Zr₁₀AlGa₂Cu (space group P3, no. 143) by ML-r2SCAN => highest plasma frequency 2.65 eV
Sr4Ag3Zn (space group Pmm2) by ML-r2SCAN => highest plasma frequency 4.39 eV
Ca₂CrPt₃As₄ (space group P1, no. 1) by ML-r2SCAN => highest plasma frequency 3.15 eV
Ca₆Si₂Ge₂IrRh (space group P1̄, no. 2) by ML-r2SCAN => highest plasma frequency 3.72 eV
Ga₆FeCoPdRh (space group P2₁/m, no. 11) by ML-r2SCAN => highest plasma frequency 3.48 eV
Ti3Cr7 (space group C2/m) by ML-r2SCAN => highest plasma frequency 3.45 eV
CaCu₂Ge (space group P6₃/mmc, no. 194) by ML-r2SCAN => highest plasma frequency 6.10 eV
PdPt₂Ni (space group P4/m, no. 83) by ML-r2SCAN => highest plasma frequency 6.31 eV